LaPd3(111) (Pm-3m)/CaBr2(100) (Pnnm) interface / ML-r2SCAN+rVV10 with HSE06 band edges (remark: this method failed a lab check) / n-type Schottky barrier height 2.43 eV
Au(111) (Fm-3m)/RuTe2(110) (Pa-3) interface / ML-r2SCAN+rVV10 with HSE06 band edges (remark: this method failed a lab check) / n-type Schottky barrier height -0.25 eV
CoAl(110) (Pm-3m)/Sb2Te3(0001) (R-3m) interface / ML-r2SCAN+rVV10 with HSE06 band edges (remark: this method failed a lab check) / n-type Schottky barrier height -0.17 eV
NbN(10-10) (P-6m2)/CaSnO3(0001) (R-3) interface / ML-r2SCAN+rVV10 with HSE06 band edges (remark: this method failed a lab check) / n-type Schottky barrier height 3.58 eV
I4/m Ti5Se4(100) on P-3m1 BaMg2As2(0001) / ML-r2SCAN+rVV10 with HSE06 band edges (remark: this method failed a lab check) / n-type Schottky barrier height 0.70 eV
Ni3Sn4(100) (C2/m)/CaS(100) (Fm-3m) interface, fit 2 / ML-r2SCAN+rVV10 with HSE06 band edges (remark: this method failed a lab check) / n-type Schottky barrier height 1.07 eV
Pt2Si(112) (I4/mmm)/As2Se3(010) (P21/c) interface / ML-r2SCAN+rVV10 with HSE06 band edges (remark: this method failed a lab check) / n-type Schottky barrier height 1.14 eV
R-3m PtCoO2(0001) on Ia-3 Dy2O3(110) / ML-r2SCAN+rVV10 with HSE06 band edges (remark: this method failed a lab check; 4f levels left out) / n-type Schottky barrier height 2.31 eV